Pnma SrZrO3(010) on P63/mmc CuScO2(11-22) / ML-r²SCAN+rVV10 with HSE06 band edges / valence band step from CuScO2 to SrZrO3 -1.77 eV
Pnma CaTiO3(010) on P63/mmc MoTe2(0001) / ML-r²SCAN+rVV10 with HSE06 band edges / valence band step from MoTe2 to CaTiO3 -1.87 eV
Pna21 ZnGeN2(100) on P-4m2 AlGaAs2(112) [zincblende (110)], fit 2 / ML-r²SCAN+rVV10 with HSE06 band edges / valence band step from AlGaAs2 to ZnGeN2 -1.28 eV
Fm-3m K2Te(110) on Fm-3m CaF2(111), fit 2 / ML-r²SCAN+rVV10 with HSE06 band edges / valence band step from CaF2 to K2Te 4.94 eV
P2/c ScNbO4(010) on P4/nmm WO3(001) / ML-r²SCAN+rVV10 with HSE06 band edges / valence band step from WO3 to ScNbO4 0.53 eV
cubic RbCaF3(110)/cubic BP(110) heterointerface / ML-r²SCAN+rVV10 with HSE06 band edges / valence band step from BP to RbCaF3 -5.34 eV
rhombohedral AgScO2(0001)/InSe(0001) (P6_3/mmc) heterointerface / ML-r²SCAN+rVV10 with HSE06 band edges / valence band step from InSe to AgScO2 0.75 eV
R-3m Bi2Te3(0001) on Fm-3m CsF(100) / ML-r²SCAN+rVV10 with HSE06 band edges / valence band step from CsF to Bi2Te3 1.87 eV
cubic Li2Se(110)/cubic KNiF3(100) heterointerface / ML-r²SCAN+rVV10 with HSE06 band edges / valence band step from KNiF3 to Li2Se 3.11 eV
tetragonal CaMoO4(001)/tetragonal ZnP2(001) heterointerface, lattice match 2 / ML-r²SCAN+rVV10 with HSE06 band edges / valence band step from ZnP2 to CaMoO4 -3.49 eV
trigonal Se(10-10)/tetragonal RuIn3(100) heterointerface / ML-r²SCAN+rVV10 with HSE06 band edges / valence band step from RuIn3 to Se -0.25 eV
Fm-3m RbH(100) on Pnma LaBO3(101) / ML-r²SCAN+rVV10 with HSE06 band edges / valence band step from LaBO3 to RbH 1.98 eV
cubic KF(100)/orthorhombic ZrO2(100) heterointerface / ML-r²SCAN+rVV10 with HSE06 band edges / valence band step from ZrO2 to KF -1.89 eV
Pnma MgB4(101) on Pnma LaAsTe(101) / ML-r²SCAN+rVV10 with HSE06 band edges / valence band step from LaAsTe to MgB4 0.58 eV
cubic NaCl(100)/rhombohedral MgAl2Se4(0001) heterointerface / ML-r²SCAN+rVV10 with HSE06 band edges / valence band step from MgAl2Se4 to NaCl -2.17 eV
cubic CaS(100)/hexagonal LaSeF(10-12) heterointerface / ML-r²SCAN+rVV10 with HSE06 band edges / valence band step from LaSeF to CaS -0.19 eV
P63mc ZnO(10-10) on Ima2 Ca2Al2O5(010) / ML-r²SCAN+rVV10 with HSE06 band edges / valence band step from Ca2Al2O5 to ZnO -0.03 eV
cubic Rb2O(111)/cubic CeO2(111) heterointerface / ML-r²SCAN+rVV10 with HSE06 band edges / valence band step from CeO2 to Rb2O 2.08 eV
rhombohedral BaTiO3(11-20)/hexagonal MoSe2(0001) heterointerface / ML-r²SCAN+rVV10 with HSE06 band edges / valence band step from MoSe2 to BaTiO3 -1.84 eV
hexagonal AlN(10-10)/tetragonal Sr2ZnN2(001) heterointerface / ML-r²SCAN+rVV10 with HSE06 band edges / valence band step from Sr2ZnN2 to AlN -1.19 eV
hexagonal MnTe(11-20)/cubic HfO2(111) heterointerface / ML-r²SCAN+rVV10 with HSE06 band edges / valence band step from HfO2 to MnTe 3.63 eV
rhombohedral BaGeF6(10-10)/trigonal SiO2(10-10) heterointerface, lattice match 2 / ML-r²SCAN+rVV10 with HSE06 band edges / valence band step from SiO2 to BaGeF6 -1.39 eV
tetragonal BaAu2O4(100)/tetragonal AlInAs2(100) [zincblende (110)] heterointerface / ML-r²SCAN+rVV10 with HSE06 band edges / valence band step from AlInAs2 to BaAu2O4 -1.42 eV
rhombohedral BiI3(0001)/trigonal La2O3(0001) heterointerface / ML-r²SCAN+rVV10 with HSE06 band edges / valence band step from La2O3 to BiI3 -0.47 eV
hexagonal MoS2(0001)/orthorhombic SiB3(110) heterointerface / ML-r²SCAN+rVV10 with HSE06 band edges / valence band step from SiB3 to MoS2 0.16 eV
cubic HoNiSb(110)/orthorhombic Ba3GeO(010) heterointerface / ML-r²SCAN+rVV10 with HSE06 band edges (remark: 4f levels left out) / valence band step from Ba3GeO to HoNiSb -0.05 eV
C2/c Y2SiO5(11-1) on Pmc21 InGaN2(010) [wurtzite (10-10)] / ML-r²SCAN+rVV10 with HSE06 band edges / valence band step from InGaN2 to Y2SiO5 -2.04 eV
triclinic CaGe2O5(10-1)/trigonal SiO2(10-10) heterointerface / ML-r²SCAN+rVV10 with HSE06 band edges / valence band step from SiO2 to CaGe2O5 1.29 eV
orthorhombic As2SO6(001)/cubic KCl(110) heterointerface, lattice match 3 / ML-r²SCAN+rVV10 with HSE06 band edges / valence band step from KCl to As2SO6 -0.39 eV
cubic GeTe(100)/monoclinic TiS3(10-1) heterointerface, lattice match 2 / ML-r²SCAN+rVV10 with HSE06 band edges / valence band step from TiS3 to GeTe 0.86 eV
orthorhombic Cu2MgSiSe4(110)/monoclinic Y2GeO5(20-1) heterointerface / ML-r²SCAN+rVV10 with HSE06 band edges / valence band step from Y2GeO5 to Cu2MgSiSe4 2.92 eV
monoclinic Ba3As14(010)/rhombohedral RbLuSe2(0001) heterointerface / ML-r²SCAN+rVV10 with HSE06 band edges / valence band step from RbLuSe2 to Ba3As14 -1.17 eV